Machine-learning estimates, not calculations

ML-predicted r²SCAN+rVV10 predicts that I4/mmm Ba4Sb2O(001) on Pnma ScAlO3(100) has a work of separation (WoS) of 0.7 J m-2.
ML-predicted r²SCAN+rVV10 predicts that a film of Pm-3m YPt3 (110) on Fm-3m AgCl (110) (remark: this method failed a lab check: work of separation) has a work of separation (WoS) of 2.4 J m-2.